Properties predicted by machine learning for possibly hypothetical materials

Calculations on Ba2Zr4Al3Zn2Co3 in Amm2, no. 38 with ML-r²SCAN yield an imaginary dielectric function ε2 (interband only) at 3 eV of 13.8.
With ML-r²SCAN, we obtain for BaMg8Al4 in I4/mmm, no. 139 an imaginary dielectric function ε2 (interband only) at 3 eV of 8.0.